Surrogate-model predictions

sodium bismuthate (0001) (R-3) on a La4Ti3O12(01-12) (R-3) substrate / ML-r²SCAN+rVV10 / work of separation (WoS): 1.41 J/m^2
BaAg5(10-10) (P6/mmm) on a TiRe(100) (Pm-3m) substrate / ML-r²SCAN+rVV10 / work of separation (WoS): 2.84 J/m^2
silver thioarsenate (010) (Pmn2_1) on a bismuth oxysulfide (110) (Pnnm) substrate / ML-r²SCAN+rVV10 / work of separation (WoS): 0.45 J/m^2
copper(111) (Fm-3m) on a Hf2Ge(101) (I4/mcm) substrate / ML-r²SCAN+rVV10 / work of separation (WoS): 3.2 J/m^2
MgPd(110) (Pm-3m) on a trinickel phosphide (110) (I-4) substrate / ML-r²SCAN+rVV10 / work of separation (WoS): 2.52 J/m^2
CaGeN2(001) (I-42d) on a potassium zinc fluoride (100) (Pm-3m) substrate / ML-r²SCAN+rVV10 / work of separation (WoS): 1.88 J/m^2
Pmmn Cu3Al(100) on P63mc BeO(10-10) / ML-r²SCAN+rVV10 (remark: this method failed a lab check: work of separation) / work of separation (WoS): 1.11 J/m^2
Pm(0001) (P6_3/mmc) on a strontium metaantimonate (11-20) (P-31m) substrate / ML-r²SCAN+rVV10 (remark: this method failed a lab check: work of separation) / work of separation (WoS): 3.92 J/m^2
copper indium diselenide (110) (I-42d) on a lead titanate (100) (P4mm) substrate / ML-r²SCAN+rVV10 / work of separation (WoS): 0.68 J/m^2
CaAg(010) (Cmcm) on a RbLuO2(10-14) (R-3m) substrate / ML-r²SCAN+rVV10 (remark: this method failed a lab check: work of separation) / work of separation (WoS): 0.51 J/m^2
dicalcium germanide (001) (Pnma) on a lanthanum nitride (100) (Fm-3m) substrate / ML-r²SCAN+rVV10 / work of separation (WoS): 0.84 J/m^2
chromium monoboride (111) (Cmcm) on a diiridium phosphide (100) (Fm-3m) substrate / ML-r²SCAN+rVV10 / work of separation (WoS): 5.49 J/m^2
NbAu2(10-10) (P6/mmm) on a rhodium silicide (100) (P2_13) substrate / ML-r²SCAN+rVV10 / work of separation (WoS): 4.01 J/m^2
PdHg(101) (P4/mmm) on a zirconium(10-11) (P6_3/mmc) substrate / ML-r²SCAN+rVV10 / work of separation (WoS): 3.15 J/m^2
ditungsten carbide (010) (Pbcn) on a Mo3Te4(10-11) (R-3) substrate / ML-r²SCAN+rVV10 / work of separation (WoS): 2.36 J/m^2
manganese arsenide (10-10) (P6_3/mmc) on a V6Si5(110) (Ibam) substrate / ML-r²SCAN+rVV10 / work of separation (WoS): 2.48 J/m^2
tetrapalladium sulfide (110) (P-42_1c) on an YAg(111) (Pm-3m) substrate / ML-r²SCAN+rVV10 / work of separation (WoS): 4.33 J/m^2
copper zinc silicon sulfide (010) (Pmn2_1) on a lithium peroxide (10-10) (P6_3/mmc) substrate / ML-r²SCAN+rVV10 / work of separation (WoS): 0.22 J/m^2
P-3m1 AgScSe2(10-10) on P21/m TiS3(001) / ML-r²SCAN+rVV10 / work of separation (WoS): 0.26 J/m^2
Im-3m Nb(110) on F-43m TiNiSn(100) / ML-r²SCAN+rVV10 (remark: this method failed a lab check: work of separation) / work of separation (WoS): 3.35 J/m^2
niobium(110)/Si-terminated W5Si3-structured pentamolybdenum trisilicide (110) interface / ML-r²SCAN+rVV10 (remark: this method has passed no lab check, and failed one on pairs that react) / interfacial cleavage energy: 4.24 J/m^2
sodium(110) (Im-3m) on a niobium monoxide (100) (Pm-3m) substrate / ML-r²SCAN+rVV10 / work of separation (WoS): 1.12 J/m^2
gallium antimonide (100) (F-43m) on a neodymium oxychloride (001) (P4/nmm) substrate / ML-r²SCAN+rVV10 / work of separation (WoS): 0.21 J/m^2
VNi3(001) (I4/mmm) on a niobium(100) (Im-3m) substrate / ML-r²SCAN+rVV10 / work of separation (WoS): 4.41 J/m^2